Properties predicted by machine learning

| crystal | space group | case | functional | remark | result |
|---|---|---|---|---|---|
| amorphous Mg21As12Te67 | - | - | ML-r²SCAN+rVV10 | a learned potential made the glass | Young's modulus 24.4 GPa |
| interface of Ge with In0.875Al0.125As0.1875P0.8125 on a (001) GaAs substrate | - | - | ML-HSE06+SOC | this method failed a lab check | hole barrier from the first layer into the second 0.79 eV |
| Nb(110) in contact with SnO(001) (litharge structure) | - | - | ML-r²SCAN+rVV10 with HSE06 band edges | - | electron barrier -0.16 eV |
| Ga2AgMo | P4/nmm | neutral vacant Ag site (Va(Ag)), Ag-rich conditions | ML-r²SCAN | - | defect formation energy 0.39 eV |
| TaB on GaN(0001) | - | - | ML-r²SCAN | - | interface energy 1.69 J/m² |
| GaHg2AgS4 | Pna2_1 | - | ML-r²SCAN | - | predicted band gap 0.74 eV |
| Hf5Si3 contact on GaSb(001) | - | - | ML-r²SCAN | - | interface energy 0.70 J/m² |
| SnInBaF7 | P1 | - | ML-r²SCAN | - | mean electron mass 1.17 m_e |
| BaLi2GeS4 | C2 | - | ML-r²SCAN+rVV10 | - | bulk modulus 38.2 GPa |
| Zn4P6ON12 | I-43m | Br dopant on an O site (Br(O)) | ML-r²SCAN with HSE06 band edges | further charges may be stable | transition level above valence band (+1/0) 3.72 eV |
| film of B0.7Hf0.3OP0.43 on 1L MoS2 | - | - | ML-r²SCAN with hybrid band edges | a learned potential made the glass; this method failed a lab check | electron barrier 2.07 eV |
| C2/c CaAl4O7(110) on a 4H SiC(0001)A substrate | - | - | ML-r²SCAN+rVV10 | this method failed a lab check | work of separation 2.98 J/m² |